monoclinic Pa₁₅TlN₂₁Cl₁₃ (C2/c) / ML-r²SCAN+rVV10 / electron effective mass m* 13.4 m_e
orthorhombic rubidium iron bismuth sulfide (Rb₂FeBiS₅) (Pcca) / ML-r²SCAN+rVV10 / electron effective mass m* 4.1 m_e
monoclinic beryllium molybdenum oxide (Be₁₅MoO₁₆) (Cm) / ML-r²SCAN / electron effective mass m* 9.6 m_e
TiVGaB3O10 (C2/m) / ML-r²SCAN / electron effective mass m* 7.9 m_e
orthorhombic strontium molybdenum tungsten oxide (SrMoWO₇) (Imm2) / ML-r²SCAN / electron effective mass m* 3.0 m_e
orthorhombic lithium neodymium silver oxide (LiNd₄AgO₈) (Cmmm) / ML-r²SCAN / electron effective mass m* 1.16 m_e
monoclinic PbCl₂·2H₂O (C2/m) / ML-r²SCAN+U+rVV10 / electron effective mass m* 0.69 m_e
monoclinic K₄IBr₂Cl (C2/m) / ML-r²SCAN+rVV10 / electron effective mass m* 0.40 m_e